Surrogate-model predictions for known or invented materials

Formula; Space group; Method; Compression modulus [GPa]
BaOSZn; Cmcm; ML-r2SCAN+rVV10; 74